monoclinic InGeO2N [C2/m] by ML-DFT-HSE06 → predicted energy gap 2.7 eV
orthorhombic Ba4BiSbN [Cmcm] by ML-DFT-HSE06 → predicted energy gap 0.0 eV
orthorhombic Al3SeSO9 [Pnma] by ML-GW (G0W0@r2SCAN) → predicted energy gap 6.7 eV
monoclinic francium gold iodide (FrAuI4) [P2_1/c] by ML-DFT-HSE06 → predicted energy gap 1.4 eV
rhombohedral GaSbTe [R-3m] by ML-HSE06+D3 → predicted energy gap 0.5 eV
trigonal lithium thorium telluride (Li4ThTe4) [P-3m1] by ML-DFT-HSE06 → predicted energy gap 2.2 eV
C7H6ClNO4Se [P-1] by ML-DFT-HSE06 → predicted energy gap 3.5 eV
InSnF3 [P21/m] by ML-DFT-HSE06 → predicted energy gap 2.4 eV
monoclinic C14H12BrNO [P2_1] by ML-DD-r2SCANH with spin-orbit coupling → predicted energy gap 5.4 eV
monoclinic CsSbS2 [P2_1/c] by ML-DFT-HSE06 → predicted energy gap 2.6 eV
monoclinic potassium strontium cadmium selenide (K2SrCd2Se4) [C2/m] by ML-DFT-HSE06 → predicted energy gap 2.3 eV
monoclinic PrSc3(BO3)4 [C2] by ML-DFT-HSE06 (remark: 4f levels left out) → predicted energy gap 6.4 eV
orthorhombic dysprosium silver sulfide (DyAgS2) [P2_12_12_1] by ML-DFT-HSE06 (remark: 4f levels left out) → predicted energy gap 2.5 eV
tetragonal potassium lanthanum fluoride (KLaF4) [I4_1/amd] by ML-DFT-HSE06 → predicted energy gap 9.2 eV
rhombohedral CsSr2AtO6 [R-3] by ML-DFT-HSE06 → predicted energy gap 3.0 eV
orthorhombic lithium nickel plutonium sulfide (LiNiPuS3) [Cmcm] by ML-DFT-HSE06 → predicted energy gap 0.4 eV
trigonal MgYCuSe2S [P-3m1] by ML-DFT-HSE06 → predicted energy gap 2.1 eV
CaTePbS3O3 [C2] by ML-DFT-HSE06 → predicted energy gap 2.3 eV
orthorhombic yttrium silver fluoride (YAgF4) [Cmmm] by ML-DFT-HSE06 → predicted energy gap 4.3 eV
monoclinic Cu-Ir-Ru-Pt compound CuIr2RuPt2 [Pm] by ML-DFT-HSE06 → predicted energy gap 0.0 eV
triclinic C12H12N2O4 [P-1] by ML-DD-RSH-CAM with spin-orbit coupling → predicted energy gap 5.2 eV
tetragonal aluminum palladium silicide (AlPd5Si) [P4/mmm] by ML-DFT-HSE06 → predicted energy gap 0.0 eV
cubic yttrium bismuth ruthenium oxide (Y8Bi10RuO30) [I-43m] by ML-DFT-HSE06 → predicted energy gap 2.0 eV
tetragonal ordered CdTe0.25Se0.75 [I-42m] by ML-DFT-HSE06 → predicted energy gap 1.4 eV